Machine-learning estimates, not calculations

estimated r2SCAN+rVV10 run on Ta(110) on MoN(10−11) (δ-MoN structure) (remark: this method has passed no lab check, and failed one on pairs that react) finished: separation work = 4.62 J m-2
estimated r2SCAN+rVV10 run on Pt(100) deposited on LaP(100) (remark: this method failed a lab check: work of separation) finished: ideal work of separation (W_sep) = 3.23 J m-2
estimated r2SCAN+rVV10 run on MnPd(101) deposited on TaN(10-10) (P-62m) finished: ideal work of separation (W_sep) = 3.62 J m-2
estimated r2SCAN+rVV10 run on Ba3SiO5(110) deposited on BiO2(100) finished: ideal work of separation (W_sep) = 1.51 J m-2
estimated r2SCAN+rVV10 run on P4/mmm MnPd(110) on Pm-3m KZnF3(110) (remark: this method failed a lab check: work of separation) finished: ideal work of separation (W_sep) = 0.97 J m-2
estimated r2SCAN+rVV10 run on ThRh3(111) deposited on ZrIr3(111) finished: ideal work of separation (W_sep) = 4.79 J m-2
estimated r2SCAN+rVV10 run on interface between Sn(100) and Al2SiO5(001) (remark: this method failed a lab check: a work of adhesion's change between two substrates) finished: separation work = 0.55 J m-2
estimated r2SCAN+rVV10 run on ZrAl3(001) deposited on orthorhombic BaTiO3(100) (remark: this method failed a lab check: work of separation) finished: ideal work of separation (W_sep) = 2.41 J m-2
estimated r2SCAN+rVV10 run on Pt2Si(101) deposited on PbTe(111) (remark: this method failed a lab check: work of separation) finished: ideal work of separation (W_sep) = 1.08 J m-2
estimated r2SCAN+rVV10 run on YP(100) deposited on ZnSnAs2(110) (remark: this method failed a lab check: work of separation) finished: ideal work of separation (W_sep) = 0.89 J m-2
estimated r2SCAN+rVV10 run on Li3N(10-10) deposited on Sm2O2S(01-11) finished: ideal work of separation (W_sep) = 0.91 J m-2
estimated r2SCAN+rVV10 run on PtSb(10-10) deposited on CoAsS(120) (remark: this method failed a lab check: work of separation) finished: ideal work of separation (W_sep) = 0.93 J m-2
estimated r2SCAN+rVV10 run on TaB(001) deposited on YH2(110) finished: ideal work of separation (W_sep) = 2.44 J m-2
estimated r2SCAN+rVV10 run on MgBr2(0001) deposited on Sr2NI(10-14) finished: ideal work of separation (W_sep) = 0.25 J m-2
estimated r2SCAN+rVV10 run on RuO2(110) deposited on Ni3C(10-14) finished: ideal work of separation (W_sep) = 2.61 J m-2
estimated r2SCAN+rVV10 run on Cmcm CrB(111) on R-3m RbDyS2(10-11) (remark: this method failed a lab check: work of separation) finished: ideal work of separation (W_sep) = 1.04 J m-2